Surrogate-model predictions for real and hypothetical materials

We ran ML-r2SCAN+rVV10 on a-Al0.57La0.43OxNy (N/(N+O) = 0.08) (remark: a learned potential made the glass) and found that its formation energy is -3.29 eV per atom.
We ran ML-r2SCAN+rVV10 on a-Sn0.5Zr0.23In0.19Zn0.08O1.825 (remark: a learned potential made the glass) and found that its formation energy is -2.20 eV per atom.
When a-As42Se39Ta19 is calculated with ML-r2SCAN+rVV10 (remark: a learned potential made the glass), the formation energy is -0.33 eV per atom.
We ran ML-r2SCAN+rVV10 on a-Hf9Sb16Se75 (remark: a learned potential made the glass) and found that its formation energy is -0.31 eV per atom.